ML estimates for real and hypothetical materials (not calculations):

thallium(0001) bonded to disilicon dinitride oxide (110)
functional: ML-r2SCAN+rVV10 with HSE06 band edges
n-SBH: 4.13 eV

NaMg6Zn4AsP6 [R-3m], temperature: 300
functional: ML-r2SCAN
lattice contribution to the thermal conductivity at 300 K (directional average, single isotope per element, r2SCAN + BTE): 2.42 W/(m·K)

Th2Mg7Al3In3S20 [P-1]
functional: ML-r2SCAN
average electron effective mass: 1.36 m0

Gd3SiI3 [No. 214]
functional: ML-r2SCAN+rVV10
K0: 36.6 GPa

amorphous hafnium oxide with a Zr3Lu overlayer, with 7 O/nm² at the interface
functional: ML-r2SCAN
remark: a learned potential made the glass
work of separation W_sep without relaxation: 3.44 J/m²

Ti4GeN2 [No. 63]
functional: ML-r2SCAN
estimated electronic band gap: 0.00 eV

Ag3P6PdPt2O21 [No. 5]
functional: ML-r2SCAN+U
shear modulus μ: 31.4 GPa

PaCs2Se3 [No. 10]
functional: ML-r2SCAN+rVV10
valence-band hole effective mass: 25.5 m0

Ge2BiSb [No. 166]
functional: ML-r2SCAN+rVV10
estimated electronic band gap: 0.00 eV

strontium titanate/calcium stannate heterojunction, (001) orientation, at the in-plane lattice constant of GdScO3
functional: an ML model of a dielectric-dependent hybrid with spin–orbit coupling
remark: this method failed a lab check
valence band discontinuity ΔEv (positive if higher in SrTiO3): 1.10 eV

ThSr3S7(310) surface [No. 44]
functional: ML-r2SCAN+rVV10
E_vac − E_VBM: 4.68 eV

Ba2ZrS4(001) (I4/mmm)/Ba2ZrO4(001) (I4/mmm) heterojunction
functional: ML-r2SCAN+rVV10 with HSE06 band edges
valence band discontinuity ΔEv (positive if higher in Ba2ZrS4): 1.02 eV